A fitted model's guesses for known or invented materials

formula; space group; system; method; IP [eV]
GeO2; P42/mnm; (110) surface; ML-r2SCAN+U; 8.18
Cs₂PdC₂(101̄1) surface; P3̄m1, #164; -; ML-r2SCAN+rVV10; 2.17
RbCeCdSe₃(011) surface; Cmcm, #63; -; ML-r2SCAN+rVV10; 3.75
RbCuAl2Te4; Ama2; (010) surface; ML-r2SCAN+rVV10; 3.87
NiLa2Co2ThO8; P4/nbm; (113) surface; ML-r²SCAN; 4.34
tuite (Ca₃(PO₄)₂); -; (112̄3) facet; ML-r2SCAN+rVV10; 6.64
CaSrPb₂O₆(100) surface; Pmc2₁, #26; -; ML-r²SCAN; 5.31
Ba3Ti2VO8; P-3m1; (01-12) surface; ML-r2SCAN+rVV10; 2.64
P₂O₃F₄(010) surface; Pcca, #54; -; ML-r²SCAN; 8.94
SbN(112) surface; Pnma, #62; -; ML-r²SCAN; 4.75
POF₃(210) surface; Pa3̄, #205; -; ML-r2SCAN+rVV10; 9.49
Li₄Zr₃S₈(301̄) surface; C2, #5; -; ML-r2SCAN+D4; 6.00
AlF₃(001) surface; C2/m, #12; -; ML-r²SCAN; 10.26
Rb2Li2SnO4; C2/m; (001) surface; ML-r²SCAN; 2.22
Ca₉P₂S₆(100) surface; Pnma, #62; -; ML-r²SCAN; 3.54
Ag₂Sn₂Se₃(011̄5) surface; R3̄m, #166; -; ML-r2SCAN+rVV10; 4.57
Si₂S₃O(410) surface; Pbca, #61; -; ML-r²SCAN; 6.64
Cd₂Si₉S₂₀(110) surface; P4̄2m, #111; -; ML-r²SCAN; 6.11
Li3SbSe2S2; Pmn21; (120) surface; ML-r2SCAN+rVV10; 6.00
Rb2Mg2TeO6; C2/m; (001) surface; ML-r²SCAN; 1.94
Zn₄SiN₄(120) surface; I4̄, #82; -; ML-r²SCAN; 4.75
Ca₂CuTeO₆(111) surface; P1̄, #2; -; ML-r²SCAN; 5.56
Ba2Ag2Te3; C2/m; (10-1) surface; ML-r²SCAN; 4.38
ordered Cd₀.₅Zn₀.₅Sb(101̄) surface; P2₁/c, #14; -; ML-r²SCAN; 4.51
GeTa2O7; P42/mmc; (211) surface; ML-r2SCAN+rVV10; 7.62
scheelite YPO₄(001) surface; -; -; ML-r²SCAN; 7.55
Y8MgZn7O20; P213; (210) surface; ML-r²SCAN; 5.08
NH₄HPO₃F(101) surface; P1̄, #2; -; ML-r²SCAN; 7.33
SrZnOS(010) surface; P2₁2₁2₁, #19; -; ML-PBEsol; 5.00
CsBeBr₃(101̄4) surface; R3m, #160; -; ML-r2SCAN+rVV10; 6.65
SrGeN₂(010) surface; Cm, #8; -; ML-r²SCAN; 3.85
Li₄CaIn₃N₄(001) surface; C2/c, #15; -; ML-r²SCAN; 3.64